NaTmS2 (0001) (R-3m) on top of TiO2 (110) (P42/mnm) by ML-r²SCAN+rVV10 with HSE06 band edges (remark: 4f levels left out) => valence band step from the substrate to the film 2.61 eV
HfS2 (0001) (P-3m1) on top of Ag2CdSnSe4 (001) (I-42m) by ML-r²SCAN+rVV10 with HSE06 band edges => valence band step from the substrate to the film -1.21 eV
Sb2Te3 (0001) (R-3m) on top of Sr2Ta2O7 (010) (Cmcm) by ML-r²SCAN+rVV10 with HSE06 band edges => valence band step from the substrate to the film 2.56 eV
GeO2 (10-10) (P3121) on top of SiC (100) (F-43m), coincidence cell 2 by ML-r²SCAN+rVV10 with HSE06 band edges => valence band step from the substrate to the film -2.85 eV
KErTe2 (0001) (R-3m) on top of KHoS2 (10-14) (R-3m) by ML-r²SCAN+rVV10 with HSE06 band edges (remark: 4f levels left out) => valence band step from the substrate to the film 2.52 eV
Fm-3m RbBr(100) on Fd-3m Si(111), fit 3 by ML-r²SCAN+rVV10 with HSE06 band edges => valence band step from the substrate to the film -3.23 eV
Te2O5 (100) (P21) on top of BaCu2S2 (101) (Pnma) by ML-r²SCAN+rVV10 with HSE06 band edges => valence band step from the substrate to the film -2.33 eV
KAlF4 (001) (P4/mbm) on top of ZnS (100) (F-43m), coincidence cell 2 by ML-r²SCAN+rVV10 with HSE06 band edges => valence band step from the substrate to the film -3.22 eV
P-3m1 MgI2(0001) on Pnnm InS(101) by ML-r²SCAN+rVV10 with HSE06 band edges => valence band step from the substrate to the film -1.37 eV
SrNb6O16 (010) (Amm2) on top of MgTa2O6 (100) (P42/mnm) by ML-r²SCAN+rVV10 with HSE06 band edges => valence band step from the substrate to the film 0.34 eV
Ca3SiO (100) (Pnma) on top of TaON (100) (P21/c) by ML-r²SCAN+rVV10 with HSE06 band edges => valence band step from the substrate to the film 3.09 eV
F-43m LiZnP(110) on Pm-3m SrTiO3(110) by ML-r²SCAN+rVV10 with HSE06 band edges => valence band step from the substrate to the film 3.09 eV
Pna21 ZnGeN2(010) on P42/mnm SnO2(110) by ML-r²SCAN+rVV10 with HSE06 band edges => valence band step from the substrate to the film 1.45 eV
Cu3VSe4 (110) (P-43m) on top of Lu2SiO5 (11-1) (C2/c) by ML-r²SCAN+rVV10 with HSE06 band edges => valence band step from the substrate to the film 2.84 eV
CaMg2Sb2 (0001) (P-3m1) on top of Ga2O3 (100) (C2/m) by ML-r²SCAN+rVV10 with HSE06 band edges => valence band step from the substrate to the film 4.10 eV
HfS2 (0001) (P-3m1) on top of Ag3PS4 (010) (Pmn21) by ML-r²SCAN+rVV10 with HSE06 band edges => valence band step from the substrate to the film -0.80 eV